lanthanum zirconium oxide (La2Zr2O7) in C2/m, #12, temp. 300 K; ML-r2SCAN; lattice thermal conductivity κ_pure of isotopically pure material: 4.5 W/m·K
Ga4ReBiO8 in I4/mmm, #139; ML-r2SCAN; predicted VBM–CBM gap: 0.00 eV
Ca3Cr2As4 in C2/m, neutral Cr vacancy, Cr-rich; ML-r2SCAN+rVV10; energy of formation: 1.28 eV
RaGa2Sb2O7 in R32, #155; ML-r2SCAN; predicted VBM–CBM gap: 3.71 eV